Estimated by a model fitted to DFT

monoclinic HfO2 (P21/c), interstitial Cu next to interstitial Na; ML-predicted DFT-HSE06 (remark: shallow levels aren't counted); (0/−1) defect level above the top of the valence band: 5.66 eV